Machine-learning estimates for materials that may not exist (not first-principles results).

Compound	Space group	Method	Result
Mg2Ge(201) slab	#62	ML-r2SCAN meta-GGA	surface formation energy 0.7 J m⁻²
Ca7PbO8	#225	ML-r2SCAN meta-GGA	B0 115 GPa